| crystal | symmetry | functional | result |
|---|---|---|---|
| Sc3Zr6C8 | P-31m | ML-r2SCAN, quasi-harmonic to first order | average linear CTE at room temperature (r2SCAN) 6.4 ppm/°C |
| K4MgP14 | P-1 | ML-r2SCAN+rVV10 | direction-averaged coefficient of linear thermal expansion (CLTE) at room temperature 25.6 ppm/°C |
| jimboite (B₂Mn₃O₆) | - | ML-r2SCAN+U | direction-averaged coefficient of linear thermal expansion (CLTE) at room temperature 9.4 ppm/°C |
| BaIn₄Ni | Pmma, orthorhombic | ML-r2SCAN, quasi-harmonic to first order | average linear CTE at room temperature (r2SCAN) 17.9 ppm/°C |
| AlNbPdTi | P4mm, tetragonal | ML-r2SCAN, quasi-harmonic to first order | average linear CTE at room temperature (r2SCAN) 9.2 ppm/°C |
| MoS₈W | P-1, triclinic | ML-r2SCAN+rVV10 | direction-averaged coefficient of linear thermal expansion (CLTE) at room temperature 11.8 ppm/°C |
| NbNiCu | Pnma | ML-r2SCAN, quasi-harmonic to first order | average linear CTE at room temperature (r2SCAN) 9.5 ppm/°C |
| B₂Be₁₉C₉ | P6₃mc, hexagonal | ML-r2SCAN, quasi-harmonic to first order | average linear CTE at room temperature (r2SCAN) 7.0 ppm/°C |